Properties predicted by machine learning for possibly hypothetical materials.

* monoclinic Ta$_{2}$Be$_{4}$Nb$_{3}$Zn$_{6}$N$_{15}$ (#5), evaluated at temperature T = 300 K: ML-DFT-r2SCAN percentage of κ$_{lat}$ carried by phonon coherences 2.9
* orthorhombic Sr$_{6}$In(CN$_{2}$)$_{2}$N$_{3}$ (#18), evaluated at temperature T = 300 K: ML-DFT-r2SCAN percentage of κ$_{lat}$ carried by phonon coherences 26.3
* orthorhombic KHoMgTe$_{3}$ (#63), evaluated at temperature T = 300 K: ML-r²SCAN+rVV10 percentage of κ$_{lat}$ carried by phonon coherences 7.4
* Lu2Co4Te6O15 (C2/m), at 300 K: ML-DFT-r2SCAN percentage of κ$_{lat}$ carried by phonon coherences 18.3
* tetragonal magnesium silicon nitride (#122), evaluated at temperature T = 300 K: ML-DFT-r2SCAN percentage of κ$_{lat}$ carried by phonon coherences 0.5
* triclinic Ac$_{2}$Be$_{2}$Te$_{2}$H$_{4}$Se (#2), evaluated at temperature T = 300 K: ML-DFT-r2SCAN percentage of κ$_{lat}$ carried by phonon coherences 4.9
* monoclinic Ca$_{2}$Cu$_{2}$ZrSe$_{5}$ (#12), evaluated at temperature T = 300 K: ML-DFT-r2SCAN percentage of κ$_{lat}$ carried by phonon coherences 19.8
* rhombohedral ZnCdS$_{2}$ (#160), evaluated at temperature T = 300 K: ML-r²SCAN+rVV10 percentage of κ$_{lat}$ carried by phonon coherences 0.8
* trigonal LiBa$_{6}$ScTe$_{4}$S$_{6}$ (#147), evaluated at temperature T = 300 K: ML-r²SCAN+rVV10 percentage of κ$_{lat}$ carried by phonon coherences 15.2
* triclinic In$_{3}$Te$_{2}$As$_{2}$IrS$_{9}$ (#1), evaluated at temperature T = 300 K: ML-r²SCAN+rVV10 percentage of κ$_{lat}$ carried by phonon coherences 10.2
* rhombohedral Cu$_{4}$Re$_{6}$Te$_{3}$S$_{8}$ (#167), evaluated at temperature T = 300 K: ML-DFT-r2SCAN percentage of κ$_{lat}$ carried by phonon coherences 9.9
* rhombohedral lanthanum oxyfluoride (#166), evaluated at temperature T = 300 K: ML-DFT-r2SCAN percentage of κ$_{lat}$ carried by phonon coherences 3.5
* monoclinic MgBeIn$_{8}$S$_{14}$ (#7), evaluated at temperature T = 300 K: ML-r²SCAN+rVV10 percentage of κ$_{lat}$ carried by phonon coherences 12.2
* cubic YMg$_{2}$In$_{3}$S$_{8}$ (#198), evaluated at temperature T = 300 K: ML-DFT-r2SCAN percentage of κ$_{lat}$ carried by phonon coherences 11.6
* monoclinic Li$_{2}$CuF$_{6}$ (#14), evaluated at temperature T = 300 K: ML-DFT-r2SCAN percentage of κ$_{lat}$ carried by phonon coherences 22.3
* Au2HfTeSeS (C2/m), at 300 K: ML-DFT-r2SCAN percentage of κ$_{lat}$ carried by phonon coherences 7.1
* LaCrO3 (C2/m), at 300 K: ML-r²SCAN+U percentage of κ$_{lat}$ carried by phonon coherences 6.5
* orthorhombic Cd$_{2}$OSe (#36), evaluated at temperature T = 300 K: ML-DFT-r2SCAN percentage of κ$_{lat}$ carried by phonon coherences 8.6
* tetragonal GdSc$_{2}$H$_{2}$Br$_{7}$ (#83), evaluated at temperature T = 300 K: ML-r²SCAN+rVV10 percentage of κ$_{lat}$ carried by phonon coherences 16.2
* monoclinic La$_{2}$MnGeO$_{6}$ (#14), evaluated at temperature T = 300 K: ML-r²SCAN+U percentage of κ$_{lat}$ carried by phonon coherences 12.0
* monoclinic lanthanum niobate (#13), evaluated at temperature T = 300 K: ML-DFT-r2SCAN percentage of κ$_{lat}$ carried by phonon coherences 6.8
* rhombohedral strontium nickel tungstate (#146), evaluated at temperature T = 300 K: ML-r²SCAN+U percentage of κ$_{lat}$ carried by phonon coherences 14.5
* orthorhombic Cd$_{3}$BCNI$_{2}$ (#62), evaluated at temperature T = 300 K: ML-DFT-r2SCAN percentage of κ$_{lat}$ carried by phonon coherences 19.0
* Cs2Ba3Cu2Sb2S10 (C2/m), at 300 K: ML-r²SCAN+rVV10 percentage of κ$_{lat}$ carried by phonon coherences 28.5
* tetragonal In$_{2}$SnTe (#122), evaluated at temperature T = 300 K: ML-r²SCAN+rVV10 percentage of κ$_{lat}$ carried by phonon coherences 2.1
* cubic Cs$_{2}$ReBr$_{6}$ (#225), evaluated at temperature T = 300 K: ML-r²SCAN+rVV10 percentage of κ$_{lat}$ carried by phonon coherences 11.6
* Sr3Ge6O9N4 (P3), at 300 K: ML-DFT-r2SCAN percentage of κ$_{lat}$ carried by phonon coherences 41.1
* cubic lutetium titanate (#227), evaluated at temperature T = 300 K: ML-DFT-r2SCAN percentage of κ$_{lat}$ carried by phonon coherences 47.9
* orthorhombic CaAl$_{2}$Se$_{2}$S$_{2}$ (#66), evaluated at temperature T = 300 K: ML-r²SCAN+rVV10 percentage of κ$_{lat}$ carried by phonon coherences 11.4
* orthorhombic BiCu$_{2}$SbSe$_{4}$ (#31), evaluated at temperature T = 300 K: ML-r²SCAN+rVV10 percentage of κ$_{lat}$ carried by phonon coherences 12.5
* Zn15SnS16 (I-43m), at 300 K: ML-DFT-r2SCAN percentage of κ$_{lat}$ carried by phonon coherences 4.3